Surrogate-model predictions

Crystal; Functional; Remark; Work of separation [J/m²]
film of SrMg2As2(0001) on Ag3PS4(010); ML-r2SCAN+rVV10; -; 0.7
P-62m TaN(10-10) on Pm-3m CoGa(111); ML-r2SCAN+rVV10; -; 4.1
film of Be(10-10) on La4O4Se3(100); ML-r2SCAN+rVV10; this method failed a lab check: work of separation; 1
Ni(111) on a MgB-terminated aluminium diboride-type MgB2(10−14) substrate; ML-r2SCAN+rVV10; this method has passed no lab check, and failed one on pairs that react; 3.3
film of RuAl(111) on Dy(0001); ML-r2SCAN+rVV10; -; 4.2
film of VNi3(112) on K2PtCl4(111); ML-r2SCAN+rVV10; this method failed a lab check: work of separation; 1.4
film of NbIr3(100) on TiSi2(001) [Cmcm]; ML-r2SCAN+rVV10; -; 5
film of PbS(100) on Na3P(0001); ML-r2SCAN+rVV10; -; 0.7
Pm-3m Mg3NF3(100) on R-3m KHoS2(10-14); ML-r2SCAN+rVV10; -; 1.1
film of Tc(10-10) on HoS(100); ML-r2SCAN+rVV10; -; 2.4
film of YSb(100) on ZrGe2(001); ML-r2SCAN+rVV10; -; 1.1
film of YPd3(100) on Cu(110); ML-r2SCAN+rVV10; -; 3.3